All results below come from a machine-learned surrogate that estimates what the named method would give; none is a calculation or measurement. Some random noise has been added.

For the relaxed interfacial work of separation of sinoite-type Si2N2O(110) coated with Tl(0001), with 5.9 atoms/nm² of B at the boundary (remark: this method failed its lab check), estimated r2SCAN+rVV10 yields 1.2 J/m².
The estimated r2SCAN prediction for the work of separation (relaxed separated slabs minus the joined interface, per unit area, with the impurity on its preferred side) of the Ag(111)/rutile-type IrO2(110) boundary decorated with Cl at an areal density of 11.4 nm^-2 (remark: not checked against measurements) is 1.5 J/m2.
With estimated r2SCAN, the relaxed interfacial work of separation for the Al3Sc(111)/rock salt-type ZrC(001) junction incorporating 5.3 P atoms per square nanometre (remark: not checked against measurements) is 1.23 J/m².
In the estimated r2SCAN description of Zn(0001) deposited over B at a dose of 9.2e14 cm^-2 on scheelite-type SrMoO4(001) (remark: not checked against measurements), the relaxed interfacial work of separation is 0.49 J/m².
Within the estimated r2SCAN+rVV10 approximation, the work of separation for the Zr(0001)/TiSi(110) (FeB structure) interface with F at a dose of 3.4e14 cm^-2 (remark: this method has passed no lab check, and failed one on pairs that react) takes the value about 2.4 J/m2.
Method: estimated r2SCAN+rVV10; property: work of separation after relaxation; structure: the Sn(100)/rock salt-type TaN(001) stack with an amount of O equivalent to 0.60 ML between the layers (remark: this method has passed no lab check, and failed one on pairs that react); value: 0.8 J/m2.
The estimated r2SCAN value of the work of separation (relaxed, with the impurity staying on whichever surface gives the lower energy) for the Al(001)/C49-type TiSi2(001) interface after the addition of S at a coverage of 0.75 ML (remark: not checked against measurements) is about 0.7 J/m².
